CaMgMo6S8 (space group P-1)
functional: ML-DFT (r2SCAN)
birefringence magnitude: 0.355